# Learned estimates of DFT results for known or invented materials (not simulated directly)

Calculations on CrAg3S4 [Pmn21, No. 31] with ML-r²SCAN yield a theoretical density of 4.82 g/cm3.
With ML-r²SCAN, we obtain for BeRh2Eu [Fm-3m, No. 225] a theoretical density of 10.0 g/cm3.
Calculations on Ga5Co3Ca2 [Ibam, No. 72] with ML-r²SCAN yield a theoretical density of 5.94 g/cm3.
With ML-PBEsol, we obtain for Al8PdSn7 [P-1, No. 2] a theoretical density of 5.14 g/cm3.
With ML-r2SCAN+rVV10, we obtain for Si11H12F2O4 [C2, No. 5] a theoretical density of 1.64 g/cm3.
Calculations on Ag3V2ClF17 [P21, No. 4] with ML-r2SCAN+D4 yield a theoretical density of 3.96 g/cm3.
With ML-revTPSS, we obtain for Ru5Ge [Cmmm] a theoretical density of 11.9 g/cm3.
With ML-r²SCAN, we obtain for ZnNbFe2 [P4/mmm, No. 123] a theoretical density of 8.26 g/cm3.